These notes report only estimates from a machine-learned model of what the named methods would give, not calculations or measurements. Some random noise has been added.

Evaluating the segregation energy (energy change on moving the dopant from inside the semiconductor to its most stable interface site) for one As atom in place of a host Ge atom at the interface that Ge(110) forms with Cu (fcc) (remark: an idealized interface) with surrogate r2SCAN gives -1.19 eV.
This section concerns NbGe2 on Si(001) with Zn occupying one Si site at the interface (remark: an idealized interface), whose segregation energy (final minus initial energy as the dopant leaves the semiconductor interior for the best interface site) in surrogate r2SCAN is -2.0 eV.
The segregation energy (best interface site versus semiconductor bulk, negative values favour pile-up) that surrogate r2SCAN assigns to substitutional Al on the Si site at the Sc2Pt (relaxed from COD 2106085)/Si(110) interface (remark: an idealized interface) is about -0.8 eV.
Going by surrogate r2SCAN, the interface segregation energy for B at a site normally held by Si at the interface of Si(001) with an overlayer of LaSn3 (relaxed from COD 5910073) (remark: an idealized interface) should be -0.3 eV.
Note that the surrogate r2SCAN interfacial dopant segregation energy for the B interstitial at the Si(111) face beneath a layer of La (fcc) (remark: an idealized interface) is about -4.6 eV.
Property: segregation energy (best interface site versus semiconductor bulk, negative values favour pile-up); system: an extra Cl atom between lattice sites at an interface site in the amorphous Al0.6Nd0.4O1.5/Si(001) stack (remark: an idealized interface; a learned potential made the glass); surrogate r2SCAN value: -3.3 eV.
For N occupying one Si site in the interfacial region of Pb (fcc)/Si(110) (remark: an idealized interface), surrogate r2SCAN gives the segregation energy (energy change on moving the dopant from inside the semiconductor to its most stable interface site) as -2.6 eV.
We consider interstitial Zr located at the Si(001)/amorphous Ga0.7La0.3O1.5 boundary (remark: an idealized interface; a learned potential made the glass), for which the surrogate r2SCAN segregation energy (minimum dopant energy over interface sites minus its energy within the semiconductor) is about -3.0 eV.
In surrogate r2SCAN, the dopant segregation energy (positive if the dopant prefers the semiconductor interior to every interface site) associated with a single Al interstitial at the plane of contact between Ta and Si(001) (remark: an idealized interface) is -2.8 eV.
